ML estimates:

crystal & symmetry & method & remark & result \\
\hline
In0.8125Al0.1875As/In0.3125Al0.6875As interface grown on InP(001) & - & ML-HSE06+SOC & this method failed a lab check & CBO (In0.3125Al0.6875As relative to In0.8125Al0.1875As) 0.70 eV \\
triclinic PtMg2(SO4)2(IrO3)2 & P-1 & ML-r2SCAN & - & hole effective mass mp* 4.5 m_e \\